NaNdO6Zr2 (space group Imm2, no. 44) by ML-r2SCAN -> r2SCAN electronic dielectric constant 4.30
GeO5Sc2 (space group Cmcm, no. 63) by ML-r²SCANh -> optical dielectric constant 3.62
GeS4Sr2 (space group P2_1, no. 4) by ML-r²SCANh -> optical dielectric constant 4.50
Ba2GaLiS4 (space group R-3m, no. 166) by ML-r2SCAN -> r2SCAN electronic dielectric constant 4.74
CaScCF (space group P21/m) by ML-HSE06 -> optical dielectric constant 6.57
GdO6Pb2Sb (space group C2/m, no. 12) by ML-r2SCAN -> optical dielectric constant 5.41
K2Mg2Mn4V3O16 (space group I4mm) by ML-HSE06 -> optical dielectric constant 4.12
C6H9NO7S (space group C2) by ML-r2SCAN -> optical dielectric constant 2.51